Estimated by a model fitted to DFT

compound & symmetry & system & method & remark & result \\
\hline
baddeleyite-type HfO2 & - & V_Hf-V_Hf pair & ML-HSE06 & - & binding energy of the pair in charge state -4 1.39 eV \\
beta-Ga2O3 & C2/m & I_O-Ga_i complex & ML-estimated HSE06 & shallow levels aren't counted & depth of the +4/+2 level below the CBM 0.95 eV \\